Estimates, from a fitted model

For each compound: ML-estimated electronic permittivity; ML-estimated enthalpy of formation [eV atom⁻¹]; ML-estimated hardness [GPa]; ML-estimated band gap [eV]; ML-estimated melting point [K]
ClCr: 5.3 -0.89 1.56 1.92 955
Ba$_{4}$P$_{2}$Se: 7.5 -1.47 1.96 1.22 1604
As$_{2}$GeS$_{6}$ [R3]: 6.2 -0.23 0.92 2.35 672
Al0.8Y0.2F3 [P21/c]: 1.86 -4.01 5.1 11.43 1065
GaMnSSe$_{2}$: 7.2 -0.81 2.35 1.75 1182
Y12In2Ge3Te15: 10.3 -1.40 2.77 0.70 1681
BaCr$_{2}$La$_{2}$MnS$_{8}$: 7.4 -1.72 3.41 1.31 1637
Y$_{0.68}$Bi$_{0.32}$PO$_{4}$ [I4$_{1}$/amd]: 3.34 -2.88 5.8 4.96 1612